Values estimated by a neural network for possibly hypothetical materials (not first-principles results):

We ran ML-r2SCAN+rVV10 on Fm-3m NdTe(100) on Pm-3m ZrIr3(111) (remark: this method failed a lab check) and found that its work of separation is 2.5 J/m².
We ran ML-r2SCAN+rVV10 on K2GeOS2 (space group C2/m) and found that its mean electron effective mass is 0.5 m_e.
We ran ML-r2SCAN meta-GGA on Zr5Zn4 (space group P-3) and found that its estimated band gap is 0.0 eV.
We ran ML-r2SCAN meta-GGA on LaNi4Cu8 (space group I4/mmm) and found that its estimated band gap is 0.0 eV.